Properties predicted by machine learning.

We ran ML-r²SCAN+rVV10 with HSE06 band edges on monoclinic TaSb2(001) on cubic PbSe(100) (remark: this method failed a lab check) and found that its Φ_Bn is -0.2 eV.
We ran ML-r²SCAN+rVV10 with HSE06 band edges on monoclinic NbSe3(001) on HfO2(010) (Pbca) (remark: this method failed a lab check) and found that its Φ_Bn is 2.5 eV.
We ran ML-r²SCAN+rVV10 with HSE06 band edges on cubic ZrRu(110) on cubic K2S(110) (remark: this method failed a lab check) and found that its Φ_Bn is 0.2 eV.
We ran ML-r²SCAN+rVV10 with HSE06 band edges on orthorhombic NiSb2(101) on cubic Li2Se(111) (remark: this method failed a lab check) and found that its Φ_Bn is 2.7 eV.
When cubic Li(110) on orthorhombic Ca3VN3(001), coincidence cell 2 is calculated with ML-r²SCAN+rVV10 with HSE06 band edges (remark: this method failed a lab check), the Φ_Bn is 0.4 eV.
We ran ML-r²SCAN+rVV10 with HSE06 band edges on trigonal TiTe2(0001) on tetragonal Bi2OS2(001) (remark: this method failed a lab check) and found that its Φ_Bn is 0.3 eV.
When hexagonal Ru(10-10) on orthorhombic SrBi2Ta2O9(100) is calculated with ML-r²SCAN+rVV10 with HSE06 band edges (remark: this method failed a lab check), the Φ_Bn is 1.1 eV.
When cubic YMg(100) on trigonal Pd3P2S8(0001) is calculated with ML-r²SCAN+rVV10 with HSE06 band edges (remark: this method failed a lab check), the Φ_Bn is 0.9 eV.
When orthorhombic TiSi(110) on cubic ZnSe(110) is calculated with ML-r²SCAN+rVV10 with HSE06 band edges (remark: this method failed a lab check), the Φ_Bn is 0.8 eV.
When cubic Ta(110) on orthorhombic LaYO3(100) is calculated with ML-r²SCAN+rVV10 with HSE06 band edges (remark: this method failed a lab check), the Φ_Bn is 1.9 eV.
We ran ML-r²SCAN+rVV10 with HSE06 band edges on TaN(10-11) (P-6m2) on tetragonal Ca4Bi2O(001) (remark: this method failed a lab check) and found that its Φ_Bn is 0.3 eV.
When cubic Cu(111) on cubic CaO(100), coincidence cell 2 is calculated with ML-r²SCAN+rVV10 with HSE06 band edges (remark: this method failed a lab check), the Φ_Bn is 2.7 eV.
When hexagonal WC(10-11) on monoclinic AlGa3N4(010) [wurtzite (11-20)] is calculated with ML-r²SCAN+rVV10 with HSE06 band edges (remark: this method failed a lab check), the Φ_Bn is 1.2 eV.
When hexagonal HfB2(0001) on cubic Cu3NbS4(100), coincidence cell 4 is calculated with ML-r²SCAN+rVV10 with HSE06 band edges (remark: this method failed a lab check), the Φ_Bn is 1.0 eV.
When cubic TiN(100) on HgGeO3(100) (Pm-3m) is calculated with ML-r²SCAN+rVV10 with HSE06 band edges (remark: this method failed a lab check), the Φ_Bn is -0.6 eV.
When tetragonal RuO2(110) on trigonal BaMg2As2(0001) is calculated with ML-r²SCAN+rVV10 with HSE06 band edges (remark: this method failed a lab check), the Φ_Bn is 1.1 eV.